These calculated values have been blurred a little, so none is exact

compound	system	theory	energy of the -2/-3 transition below the conduction band bottom [eV]
A-La2O3	F on O's site next to a vacancy of O	approximate HSE06	0.31